ML estimates for materials that may not exist (not first-principles results)

Compound, Method, Remark, n-type barrier height [eV]
Ti3Rh5/O-terminated diamond(111), ML-r²SCAN with HSE06 band edges, this method failed a lab check, 3.63
WN on Ge(110), ML-r²SCAN with HSE06 band edges, this method failed a lab check, 0.42
ScB2/AlP(110), ML-r²SCAN with HSE06 band edges, this method failed a lab check, 0.67
Ti3Au on F-terminated diamond(001), ML-r²SCAN with HSE06 band edges, this method failed a lab check, 0.41